# Learned estimates of DFT results for known or invented materials

formula; symmetry; theory; result
thallium molybdenum selenide (Tl₂MoSe₄); C2; ML-r²SCAN+rVV10; estimated smallest direct gap 1.29 eV
Th₆Ti₄NbAu₆C₁₃; C2; ML-r2SCAN; estimated band-gap energy (incl. SOC) 0.00 eV